Machine-learning estimates, not calculations

Compound	Symmetry	Case	Functional	Remark	Result
monoclinic ZrO2	-	La_Zr–Li_Zr	ML-estimated HSE06	shallow levels aren't counted	donor level (+1/0) above Ev 0.59 eV
AlN	P63mc	B migration by the interstitial mechanism, wurtzite, charge +1	estimated r2SCAN	-	migration barrier 1.29 eV